Machine-learning estimates (not simulated directly).

When Li$_{2}$Au$_{4}$Bi in C2/m is calculated with ML-r²SCAN, the lowest-energy plasmon is 10 eV. When HfGa$_{3}$ in P6$_{3}$/mmc is calculated with ML-r²SCAN, the lowest-energy plasmon is 16 eV. When NdY$_{2}$Se$_{3}$ in P-3m1 is calculated with ML-r2SCAN+rVV10, the lowest-energy plasmon is 3 eV. We ran ML-r²SCAN on Sc$_{6}$Sn$_{2}$AsSe$_{3}$ in I4mm and found that its lowest-energy plasmon is 17 eV. When LaRhIn$_{4}$ in Pmma is calculated with ML-r²SCAN, the lowest-energy plasmon is 12 eV. When Pt3Au7 in C2/m is calculated with ML-r²SCAN, the lowest-energy plasmon is 24 eV. When Pt$_{2}$TaAl in Fm-3m is calculated with ML-r²SCAN, the lowest-energy plasmon is 17 eV. When Nb$_{2}$Pd$_{3}$ in C2/m is calculated with ML-r²SCAN, the lowest-energy plasmon is 10 eV. When Ba$_{2}$ZnGe in Cmcm is calculated with ML-r²SCAN, the lowest-energy plasmon is 9 eV. When Sr$_{4}$BiSb$_{2}$ in I-42d is calculated with ML-r2SCAN+rVV10, the lowest-energy plasmon is 12 eV. When HfPtZn$_{2}$ in F-43m is calculated with ML-r²SCAN, the lowest-energy plasmon is 14 eV. When Zr$_{6}$Co$_{2}$CSe in Cm is calculated with ML-r²SCAN, the lowest-energy plasmon is 18 eV. When GaCu4Ag in F-43m is calculated with ML-r²SCAN, the lowest-energy plasmon is 11 eV. We ran ML-r²SCAN on Dy$_{2}$Zn$_{21}$Ga$_{2}$Si$_{2}$ in P2/c and found that its lowest-energy plasmon is 13 eV. We ran ML-r²SCAN on In$_{4}$C$_{3}$N in R-3m and found that its lowest-energy plasmon is 9 eV. We ran ML-r²SCAN on Ni$_{14}$Mo$_{3}$Pt$_{10}$Rh in I4 and found that its lowest-energy plasmon is 21 eV. We ran ML-r²SCAN on Zr$_{5}$Ni$_{2}$Au in I4/mcm and found that its lowest-energy plasmon is 15 eV. We ran ML-r²SCAN on Ca2Ir4GeSc3 in P-4m2 and found that its lowest-energy plasmon is 13 eV. We ran ML-r²SCAN on RuZn2Sb in P21/m and found that its lowest-energy plasmon is 17 eV. We ran ML-r²SCAN on Yb3Y3Te2C3 in C2/m and found that its lowest-energy plasmon is 15 eV. We ran ML-r²SCAN on Rh$_{2}$IrZn$_{8}$ in Immm and found that its lowest-energy plasmon is 15 eV. When PdSe3 in P21/m is calculated with ML-r2SCAN+rVV10, the lowest-energy plasmon is 19 eV. When Tb$_{4}$ScTi$_{15}$Al$_{3}$Sn in P4mm is calculated with ML-r²SCAN, the lowest-energy plasmon is 15 eV. We ran ML-r²SCAN on LaNi$_{9}$Y$_{2}$ in I4/m and found that its lowest-energy plasmon is 11 eV. We ran ML-r2SCAN+rVV10 on Cu4GaTe5 in I4/m and found that its lowest-energy plasmon is 16 eV. When Y2Pa4Sn7Ir4 in P4/mbm is calculated with ML-r²SCAN, the lowest-energy plasmon is 15 eV. We ran ML-r²SCAN on La$_{3}$Pt$_{8}$In in R3m and found that its lowest-energy plasmon is 12 eV. When Ca$_{6}$Sc$_{3}$Al$_{4}$Si$_{8}$Ir$_{9}$ in P-4m2 is calculated with ML-r²SCAN, the lowest-energy plasmon is 17 eV. When LaTlInTe$_{4}$ in P-6m2 is calculated with ML-r2SCAN+rVV10, the lowest-energy plasmon is 12 eV. When LaPd$_{5}$Ge$_{3}$ in Cmcm is calculated with ML-r²SCAN, the lowest-energy plasmon is 14 eV. We ran ML-r2SCAN+rVV10 on SrAgBi in Pnma and found that its lowest-energy plasmon is 11 eV. We ran ML-r²SCAN on Sc15Ag4Ge6Ir15C5 in P21/m and found that its lowest-energy plasmon is 16 eV.